In0.25Al0.75P/Si0.0625Ge0.9375 on In0.5625Al0.4375As(001) by ML-HSE06 with spin–orbit coupling (remark: this method failed a lab check) -> VBM of the first layer relative to the second layer -1.21 eV
InGaAs (62.5% In)/AlAsSb (50% Sb) heterostructure, coherently strained to (001)-oriented InP by ML-HSE06 with spin–orbit coupling (remark: this method failed a lab check) -> VBM of the first layer relative to the second layer 0.07 eV